Surrogate-model predictions

[ML-predicted HSE06 hybrid DFT] Si, complex of substitutional vanadium and substitutional P (remark: shallow levels aren't counted): donor level (+/0) above E_v = 0.43 eV
[estimated HSE06] bixbyite Y2O3, As on Y's site next to Zn on Y's site (remark: shallow levels aren't counted): transition level for +3/+2 relative to the VBM = 0.49 eV
[ML-estimated HSE06] rock-salt MgO, B on Mg's site next to Cu on Mg's site (remark: shallow levels aren't counted): transition level for +2/+1 relative to the VBM = 0.88 eV
[estimated HSE06] beta-Si3N4, nearest-neighbour pair of Ag substituting for Si and a single I atom replacing N (remark: shallow levels aren't counted): (+1/0) level measured from the valence band maximum = 1.5 eV
[ML-predicted HSE06] hafnon, HfSiO4, B substituting for Hf next to an interstitial Na atom (remark: shallow levels aren't counted): transition level for +1/0 relative to the VBM = 0.71 eV
[ML-predicted HSE06] cubic diamond (C), S-on-C substitution and the Ti-on-C substitution on neighbouring sites (remark: shallow levels aren't counted): ε(+2/+1) − E_V = 1.93 eV
[estimated HSE06] wurtzite GaN, first-neighbour pair formed by Y occupying one Ga site and the Li-on-Ga substitution (remark: shallow levels aren't counted): thermodynamic charge transition level (-1/-2) from the valence band = 1.25 eV
[ML-HSE06] 2H-WSe2 (P63/mmc), nearest-neighbor pair of interstitial oxygen and a gallium atom occupying a selenium site (remark: shallow levels aren't counted): transition level above valence band (0/-1) = 0.65 eV
[surrogate HSE06] zinc-blende AlAs, complex of the arsenic vacancy and a nickel atom at an interstitial site (remark: shallow levels aren't counted): transition level above valence band (+3/+2) = 0.05 eV
[ML-predicted HSE06] tetragonal SrTiO3, Fe on Ti's site next to Sn on Sr's site (remark: shallow levels aren't counted): +3/+2 level, VBM-referenced = 0.76 eV
[surrogate HSE06] zinc-blende CdTe, Zn on Cd's site next to interstitial Ni (remark: shallow levels aren't counted): ε(+2/+1) referenced to the valence band edge = 0.34 eV
[estimated HSE06] SiGe, ordered as zinc blende (the real alloy is random), Be on Ge's site next to I on Ge's site (remark: shallow levels aren't counted): location of ε(+1/0) above the valence band edge = 0.88 eV
[ML-estimated HSE06] polar orthorhombic HfO2, La occupying one Hf site next to Ag on the Hf sublattice (remark: shallow levels aren't counted): +1/0 charge-state transition energy above the VBM = 0.55 eV
[ML-estimated HSE06] rutile SnO2 (P42/mnm), complex of an As_O substitution and Ta substituting for Sn (remark: shallow levels aren't counted): +1/0 charge-state transition energy above the VBM = 1.72 eV
[surrogate HSE06] HfZrO4 (Pc), Ge on Hf's site next to Mg on Zr's site, an ordered alloy (remark: shallow levels aren't counted): thermodynamic -2/-4 level above the valence band = 4.5 eV
[ML-estimated HSE06] bulk 2H-WS2, Re on W's site next to a vacancy of W (remark: shallow levels aren't counted): position of the -1/-2 level above the VBM = 0.98 eV